Estimates, from a fitted model

For each compound: ML-estimated band gap [eV]; ML-estimated hardness [GPa]; ML-estimated bulk modulus K [GPa]; ML-estimated coefficient of linear thermal expansion [10⁻⁶ K⁻¹]
RbCdSiO3F = 5.1, 4.01, 72, 11.9
RbH2I2.99V0.01O9 = 3.9, 2.04, 25.2, 30.9
Sn5AgTe8 = 0.36, 1.09, 35.7, 18.4
Na2TeO2 = 2.4, 2.18, 35.2, 27.4
Rb2NiCu2S4 = 1.0, 1.91, 30.6, 25.9
Sr3ZnGe2Se8 = 2.2, 2.83, 40.3, 13.7
Mg0.99Be0.01S = 5.4, 2.43, 77, 16.5
La0.5In0.5MnO3 = 1.2, 9.6, 151, 10.4
monoclinic AlInSe3 (P21/m) = 2.3, 2.52, 31.8, 10.3
KLiZnTe2 = 2.4, 1.26, 24.7, 26.9
RbIn(SO3)2 = 4.8, 2.47, 27.2, 22.8
monoclinic RuRhF7 (P21) = 1.9, 4.28, 29.7, 18.6
Na7NbS6 = 2.7, 1.42, 27.4, 28.4
YbHfO4 = 4.1, 12.0, 186, 7.3
(NH4)2PdI6 = 1.3, 1.01, 11.8, 28.0
Al0.05Ga0.95Sb = 0.78, 4.29, 56, 6.4
KTaS3 = 1.1, 1.75, 34.2, 21.8
Rb2Sr3Gd4P4S20 = 3.1, 2.50, 38.6, 16.0
K2MnH9 = 3.5, 1.37, 18.2, 30.3
YbTaSe2O8 = 3.4, 5.6, 55, 11.3
Sb8Br2O11 = 2.9, 2.06, 29.5, 17.1
Ba2As1.8Sb0.2S5 = 2.1, 1.24, 28.1, 17.1
KBr0.67Cl0.33 = 7.3, 0.079, 16.5, 38.6
Al0.06In0.94N = 1.1, 8.3, 134, 4.4
Cs2NbCuTe4 = 1.5, 1.22, 15.2, 26.2
Sb1.4Cr0.6Te3 = 0.12, 1.13, 34.5, 16.4
CaCo(ClO3)4 = 4.4, 1.99, 28.4, 27.6
SiBi8Pb2Se10S6 = 0.58, 0.89, 43.8, 14.8
triclinic SrH8Br2O4 (P-1) = 5.6, 0.68, 24.1, 26.9
orthorhombic Zr0.2Ti0.8SnSe3 (Pnma) = 0.69, 1.31, 32.0, 13.8
RuSeI = 0.8, 3.64, 49.1, 15.6
Cs0.75Na0.25Ge4P3 = 1.6, 3.99, 32.2, 16.0